Estimated by a model fitted to DFT

ZrSiO4 (I41/amd), migration of interstitial iron, zircon-type, charge +2 by ML-predicted r2SCAN -> kinetic barrier to long-range diffusion 0.45 eV
crystalline InGaZnO4, with Ga and Zn ordered in rows, substitutional Si on the In site as a nearest neighbour of Mg on the Zn sublattice by ML-predicted HSE06 -> binding energy (attraction positive) for Mg_Zn(0) + Si_In(+1) → Mg_Zn–Si_In(+1) 0.08 eV
monoclinic HfO2, B_Hf-P_O pair by estimated HSE06 -> binding energy associated with B_Hf(-1) + P_O(-1) → B_Hf–P_O(-2) 1.52 eV
wurtzite AlN (P63mc), Ag on Al's site next to Fe on Al's site by surrogate HSE06 (remark: shallow levels aren't counted) -> ε(+1/0) referenced to the valence band edge 0.43 eV
bixbyite Y2O3, C on Y's site next to Cu on Y's site by estimated HSE06 (remark: shallow levels aren't counted) -> +1/0 level relative to the VBM 1.54 eV
c-BAs, Zr on the B sublattice immediately neighbouring a single B vacancy by surrogate HSE06 -> defect-pair binding energy for Zr_B(+1) + v_B(-2) → Zr_B–v_B(-1) 1.69 eV
α-quartz SiO2, N on interstitial sites in charge state +1 by ML-predicted r2SCAN -> rate-limiting migration barrier 1.41 eV
rhombohedral LaAlO3, substitutional Si on the Al site and Lu on the La sublattice side by side by surrogate HSE06 -> neutral complex dissociation energy 0.02 eV